Q: What does ML-DFT-r2SCAN give for the (001) surface of Ca4LaYTa2O12 (P21)?
A: The IP is 5.00 eV.

Task: estimate the ML-r2SCAN+U result for the (001) surface of Rb5LiMn2Zn2F14 (P-1).
Answer: IP 4.23 eV

Task: estimate the ML-DFT-r2SCAN result for a (100)-oriented surface of CaSiSr (Pnma).
Answer: IP 2.23 eV

Q: What does ML-r2SCAN+rVV10 give for a (011)-oriented surface of As2Cs2Sn (Ibam)?
A: The IP is 2.81 eV.

Q: What does ML-DFT-r2SCAN give for the (01-12) surface of YAlCS (R-3m)?
A: The IP is 4.10 eV.

Task: estimate the ML-r2SCAN+rVV10 result for the (010) surface of Ti3RuO8 (Cm).
Answer: IP 5.85 eV

Q: What does ML-r2SCAN+rVV10 give for the (0001) surface of SnSiBr (P63/mmc)?
A: The IP is 5.13 eV.

Q: What does ML-DFT-r2SCAN give for a (510)-oriented surface of Mg5SSe4 (Cmc21)?
A: The IP is 6.49 eV.

Q: What does ML-r2SCAN+rVV10 give for a (100)-oriented surface of Al7InNi4Te16 (Pmmn)?
A: The IP is 4.93 eV.

Q: What does ML-r2SCAN+rVV10 give for a (010)-oriented surface of N4Pr2SrTi (Ima2) (remark: 4f levels left out)?
A: The IP is 2.94 eV.

Q: What does ML-r2SCAN+rVV10 give for the (112) surface of RbCuCdS2 (Cmme)?
A: The IP is 4.50 eV.

Task: estimate the ML-r2SCAN+U result for a (11-20)-oriented surface of As2CaMgO7 (P63).
Answer: IP 7.53 eV

Q: What does ML-DFT-r2SCAN give for a (100)-oriented surface of I12PbRb2Sc6Si3 (P21)?
A: The IP is 4.22 eV.

Task: estimate the ML-DFT-r2SCAN result for a (011)-oriented surface of Cd10SSeTe8 (P1).
Answer: IP 5.67 eV

Q: What does ML-DFT-r2SCAN give for a (100)-oriented surface of O5Si2Tl2 (Fm-3)?
A: The IP is 5.77 eV.

Task: estimate the ML-DFT-r2SCAN result for a (11-22)-oriented surface of F6IrMg (P312).
Answer: IP 7.55 eV

Q: What does ML-DFT-r2SCAN give for the (010) surface of Ca2Mg(TiO3)3 (Cc)?
A: The IP is 6.53 eV.

Task: estimate the ML-DFT-r2SCAN result for the (11-23) surface of Zn2Hf7O16 (R-3).
Answer: IP 6.85 eV

Task: estimate the ML-r2SCAN+rVV10 result for a (10-1)-oriented surface of As3ScSe6 (P21/m).
Answer: IP 4.99 eV

Q: What does ML-r2SCAN+rVV10 give for a (10-14)-oriented surface of NaO3V (R-3c)?
A: The IP is 7.26 eV.

Task: estimate the ML-r2SCAN+D4 result for the (311) surface of Na8TiSb4 (Fd-3m).
Answer: IP 3.07 eV

Task: estimate the ML-DFT-r2SCAN result for a (0001)-oriented surface of CaCu2Se2 (P-3m1).
Answer: IP 4.81 eV

Task: estimate the ML-r2SCAN+rVV10 result for a (130)-oriented surface of Bi2Ca9S6 (Cmc21).
Answer: IP 3.52 eV

Q: What does ML-r2SCAN+rVV10 give for a (10-1)-oriented surface of Ga3InSb4 (P-1)?
A: The IP is 4.66 eV.

Task: estimate the ML-r2SCAN+rVV10 result for a (10-10)-oriented surface of LiO6PbTaZn (R3).
Answer: IP 6.84 eV

Q: What does ML-r2SCAN+rVV10 give for a (100)-oriented surface of AlIn2S6Y (C2/c)?
A: The IP is 6.71 eV.

Task: estimate the ML-r2SCAN+U result for a (100)-oriented surface of Bi2FeMnO6 (P1).
Answer: IP 4.97 eV

Q: What does ML-DFT-r2SCAN give for a (001)-oriented surface of Ca2F20Sr3Zn5 (P1)?
A: The IP is 7.60 eV.

Task: estimate the ML-DFT-r2SCAN result for a (111)-oriented surface of pyrochlore Er2O7Sn2 (remark: 4f levels left out).
Answer: IP 5.95 eV

Task: estimate the ML-DFT-r2SCAN result for the (110) surface of AlInCuC4N5 (P-43m).
Answer: IP 5.93 eV

Q: What does ML-r2SCAN+rVV10 give for the (130) surface of Al2Te2Se (Imm2)?
A: The IP is 6.01 eV.

Q: What does ML-r2SCAN+rVV10 give for a (0001)-oriented surface of Be4S5V (P3m1)?
A: The IP is 4.53 eV.